Compound	Method	Remark	Work of interfacial separation per unit area [J m-2]
NiAl(110)/CaSnO3(001) interface	ML-r2SCAN+rVV10	this method failed a lab check	2.05
Sr(111)/TaC(110) interface	ML-r2SCAN+rVV10	this method failed a lab check	2.83
Pb(111)/TiAl-terminated Ti3AlC(001) interface	ML-r2SCAN+rVV10	this method failed a lab check	1.62
Ta(110)/Sr-terminated SrHfO3(101) interface	ML-r2SCAN+rVV10	this method failed a lab check	1.41
TiAl(101) on YF3(010) (β-YF3 structure)	ML-r2SCAN+rVV10	this method failed a lab check	0.55
NiAl(110)/YPO4(100) interface	ML-r2SCAN+rVV10	this method failed a lab check	0.72
Ir(111) on BaWO4(101) (scheelite structure)	ML-r2SCAN+rVV10	this method failed a lab check	0.59
NiAl(110) on Sc2Si2O7(110) (thortveitite structure)	ML-r2SCAN+rVV10	this method failed a lab check	0.74
Ti(0001) on MoB(110) (α-MoB structure)	ML-r2SCAN+rVV10	this method failed a lab check	4.98
Ba(110)/N-terminated MoN(11−20) interface	ML-r2SCAN+rVV10	this method failed a lab check	1.81
Rh(001)/NbN(001) interface	ML-r2SCAN+rVV10	this method failed a lab check	3.72
CuPd(110)/ThO2(110) interface	ML-r2SCAN+rVV10	this method failed a lab check	1.24
RuAl(110)/VN(001) interface	ML-r2SCAN+rVV10	this method failed a lab check	2.50
Sb(0001)/W-terminated W2B(001) interface	ML-r2SCAN+rVV10	this method failed a lab check	2.12
Nb(110)/Mo5Si3(101) interface	ML-r2SCAN+rVV10	this method failed a lab check	4.61
Re(0001) on C-ended W2C(110) (ζ-Fe2N structure)	ML-r2SCAN+rVV10	this method failed a lab check	4.26
RuAl(110)/Ta2O5(100) interface	ML-r2SCAN+rVV10	this method failed a lab check	1.32
TiAl(101)/TaC(001) interface	ML-r2SCAN+rVV10	this method failed a lab check	2.80
Re(0001)/Ti-terminated Ti5Si3(0001) interface	ML-r2SCAN+rVV10	this method failed a lab check	4.13
Cu(111)/TiSi(110) interface	ML-r2SCAN+rVV10	this method failed a lab check	2.86
Rh(001)/TaN-terminated tungsten carbide-structured TaN(10−11) interface	ML-r2SCAN+rVV10	this method failed a lab check	4.55
Ru(0001)/Ta2C(0001) interface	ML-r2SCAN+rVV10	this method failed a lab check	6.15
Zn(0001)/K-terminated KMgF3(001) interface	ML-r2SCAN+rVV10	this method failed a lab check	0.28
Ta(110)/Pt2Si(100) interface	ML-r2SCAN+rVV10	this method failed a lab check	4.44
Cd(0001)/TaSi2(0001) interface	ML-r2SCAN+rVV10	this method failed a lab check	1.76
Sr(001) on SrMoO4(112) (scheelite structure)	ML-r2SCAN+rVV10	this method failed a lab check	1.16
Zn(0001)/N-terminated MoN(11−20) interface	ML-r2SCAN+rVV10	this method failed a lab check	0.75
Sn(100)/TaSi2(10−11) interface	ML-r2SCAN+rVV10	this method failed a lab check	1.75
CuPd(110)/LaScO3(100) interface	ML-r2SCAN+rVV10	this method failed a lab check	1.42
Al3Sc(111)/Ru-terminated RuSi(111) interface	ML-r2SCAN+rVV10	this method failed a lab check	2.93
Zn(0001) on Ti-ended Ti2SC(0001) (211 MAX structure)	ML-r2SCAN+rVV10	this method failed a lab check	3.41
Cu(111)/La2SiO5(−101) interface	ML-r2SCAN+rVV10	this method failed a lab check	0.91